1. CdGe2Br6 (space group Pa-3): ML-r2SCAN, quasi-harmonic to first order direction-averaged linear expansion coefficient α_L(300 K) computed with the r2SCAN functional 27.8 ×10⁻⁶ K⁻¹
2. Al(100) contact to single-layer PtSe2: ML-r2SCAN+rVV10 with HSE06 band edges (remark: this method failed a lab check) Schottky barrier height for electrons 0.94 eV